Q: What does ML-r2SCAN give for Lu6Be10Te4N4O9 (space group P-1)?
A: The hole effective mass along [001] is 3.5 mₑ.

Task: estimate the ML-r2SCAN+U result for CoSF (space group P41212).
Answer: hole effective mass along [001] 3.7 mₑ

Q: What does ML-r2SCAN give for CaGe(CO3)2 (space group R-3, No. 148)?
A: The hole effective mass along [001] is 6.4 mₑ.

Q: What does ML-r2SCAN give for HgSiS3 (space group Pnma, No. 62)?
A: The hole effective mass along [001] is 2.63 mₑ.

Task: estimate the ML-r2SCAN result for KPbAs3S6 (space group Fdd2).
Answer: hole effective mass along [001] 2.51 mₑ

Task: estimate the ML-r2SCAN result for K7La7Mn3Ge2O31 (space group Pbcm).
Answer: hole effective mass along [001] 6.5 mₑ

Q: What does ML-r2SCAN give for Pb2TiO4 (space group P4_2/mbc, No. 135)?
A: The hole effective mass along [001] is 1.03 mₑ.

Task: estimate the ML-r2SCAN+rVV10 result for Y7BiP8O32 (space group Ibca, No. 73).
Answer: hole effective mass along [001] 9.8 mₑ

Q: What does ML-r2SCAN+U give for Ra2LaMoO6 (space group Immm, No. 71)?
A: The hole effective mass along [001] is 5.1 mₑ.

Task: estimate the ML-r2SCAN+rVV10 result for K3AgTe2 (space group P2/c).
Answer: hole effective mass along [001] 2.65 mₑ

Q: What does ML-r2SCAN give for CsGaW2O8 (space group P-3m1)?
A: The hole effective mass along [001] is 6.0 mₑ.

Q: What does ML-r2SCAN give for LiLaGaNbN4 (space group Pna2_1, No. 33)?
A: The hole effective mass along [001] is 2.50 mₑ.